Estimated by a model fitted to DFT

cubic zinc diselenide (110) grown on orthorhombic zinc orthostannate (010) [spinel (110)]
functional: ML-estimated r²SCAN+rVV10
work of separation: 0.75 J/m²

hexagonal strontium(10-11) grown on cubic nickel disilicide (111)
functional: ML-estimated r²SCAN+rVV10
work of separation: 2.08 J/m²

hexagonal rhenium(10-10) grown on cubic potassium chloride (100)
functional: ML-estimated r²SCAN+rVV10
remark: this method failed a lab check: work of separation
work of separation: 0.53 J/m²

hexagonal dihafnium sulfide (10-12) grown on orthorhombic scandium monosilicide (111)
functional: ML-estimated r²SCAN+rVV10
work of separation: 2.69 J/m²

cubic lanthanum tristannide (111) grown on cubic SrMg(111)
functional: ML-estimated r²SCAN+rVV10
work of separation: 1.43 J/m²

Pm-3m TiRu(100) on Im-3m Ta(110)
functional: ML-estimated r²SCAN+rVV10
work of separation: 5.26 J/m²

tetragonal CdZnTe<sub>2</sub>(112) [zincblende (110)] grown on orthorhombic thallium(III) fluoride (010)
functional: ML-estimated r²SCAN+rVV10
work of separation: 0.75 J/m²

orthorhombic nickel germanide (101) grown on orthorhombic Pt<sub>2</sub>Ge<sub>3</sub>(001)
functional: ML-estimated r²SCAN+rVV10
work of separation: 2.66 J/m²